Task: estimate the ML-r²SCAN result for a Hf4AlGe(211) slab [P4/mcc, no. 124].
Answer: surface energy 2.06 J/m2

Task: estimate the ML-r²SCAN with HSE06 band edges result for Mo3Si on α-Ga2O3(0001) (remark: this method failed a lab check).
Answer: barrier height Φ_Bn 0.63 eV

Q: What does ML-r²SCAN+rVV10 give for PdRhSe4 [P2/m, no. 10]?
A: The heat of formation is -0.41 eV per atom.

Q: What does ML-HSE06 give for NiAlBO4 [Pnma, no. 62]?
A: The electronic contribution to the dielectric constant is 3.31.

Task: estimate the ML-r²SCAN result for a crystalline Y gate on a-ZrO2, with 2 interfacial O atoms per nm² (remark: a learned potential made the glass; this method failed a lab check).
Answer: WF_eff 3.44 eV

Q: What does ML-r²SCAN+rVV10 give for Ba4P2BrI [P2/m, no. 10]?
A: The heat of formation is -1.77 eV per atom.

Q: What does ML-r²SCAN+rVV10 with HSE06 band edges give for MgO(100) deposited on CdCN2(01-12)?
A: The valence band lineup (film measured from the substrate) is -0.92 eV.

Task: estimate the ML-r²SCAN result for a CrNi2RuSb2(211) slab [I-42d, no. 122].
Answer: surface energy 1.46 J/m2